| Crystal | Symmetry | Method | Result |
|---|---|---|---|
| Y4Co3Zn | Pmm2 | ML-r2SCAN | plasma frequency 1.90 eV |
| lanthanum gallium boride (La2GaB2) | Cmmm | ML-r2SCAN | plasma frequency 4.03 eV |
| La3Au3Ga | C2/m | ML-r2SCAN | plasma frequency 2.58 eV |
| intermetallic ZnIn12Ni7Pd4 | P-3m1 | ML-r2SCAN | plasma frequency 5.71 eV |
| intermetallic In2Sn | I4/mmm | ML-r2SCAN | plasma frequency 9.54 eV |
| intermetallic Mg3Pd6Ga | P3 | ML-r2SCAN | plasma frequency 4.43 eV |
| intermetallic PdSn8 | I4/mmm | ML-r2SCAN | plasma frequency 7.10 eV |
| Sc6NO5 | C2/m | ML-r2SCAN | plasma frequency 5.07 eV |
| La24Sb4As2Rh3 | C2/m | ML-r2SCAN | plasma frequency 1.61 eV |
| intermetallic Ti2Rh2Zn3 | C2/m | ML-r2SCAN | plasma frequency 3.29 eV |
| Ti3GeN | I4/mcm | ML-r2SCAN | plasma frequency 3.06 eV |
| LaMn3AlN4 | P4/mmm | ML-r²SCAN, from the Fermi surface | mean plasma energy ħω_p 2.15 eV |